{"formula": "Au3TaS4", "sg": "P-43m", "case": "Au vacancy", "xc": "an ML model of the study of a defect (r²SCAN, against HSE06's band edges)", "remark": "further charges may be stable", "defect formation energy at mid-gap under the most favorable growth conditions [eV]": -0.05}
{"formula": "triclinic rubidium copper telluride (RbCuTe3)", "sg": "P-1", "case": "tellurium-site vacancy, in the growth environment that most promotes this defect", "xc": "ML-r²SCAN+rVV10 with HSE06 band edges", "remark": "further charges may be stable", "formation energy (EF = Eg/2) [eV]": 0.77}
{"formula": "SrSi7P10", "sg": "P1", "case": "interstitial H, in the growth that favours it most", "xc": "ML-r²SCAN with HSE06 band edges", "remark": "further charges may be stable", "formation energy (EF = Eg/2) [eV]": 0.50}
{"formula": "orthorhombic yttrium fluoride (YF3)", "sg": "Pnma", "case": "calcium at the yttrium position, in the growth environment that most promotes this defect", "xc": "ML-r²SCAN with HSE06 band edges", "remark": "further charges may be stable", "formation energy (EF = Eg/2) [eV]": -1.91}
{"formula": "orthorhombic strontium sulfide (SrS3)", "sg": "Aea2", "case": "phosphorus at the sulfur position, in the growth environment that most promotes this defect", "xc": "ML-r²SCAN+rVV10 with HSE06 band edges", "remark": "further charges may be stable", "formation energy (EF = Eg/2) [eV]": 1.58}
{"formula": "trigonal Mg5Se4Te", "sg": "P3m1", "case": "zinc at the magnesium position", "xc": "an ML model of the study of a defect (r²SCAN+rVV10, against HSE06's band edges, with one trapped carrier's self-interaction removed)", "remark": "further charges may be stable", "defect formation energy at mid-gap under the most favorable growth conditions [eV]": 0.02}
{"formula": "orthorhombic tungsten molybdenum sulfide (WMoS4)", "sg": "Cmm2", "case": "nitrogen at the sulfur position, in the growth environment that most promotes this defect", "xc": "ML-r²SCAN+rVV10 with HSE06 band edges", "remark": "further charges may be stable", "formation energy (EF = Eg/2) [eV]": 0.97}
{"formula": "tetragonal calcium magnesium oxide (CaMg4O5)", "sg": "I-4m2", "case": "cobalt at the magnesium position, in the growth environment that most promotes this defect", "xc": "ML-r²SCAN with HSE06 band edges", "remark": "further charges may be stable", "formation energy (EF = Eg/2) [eV]": 0.28}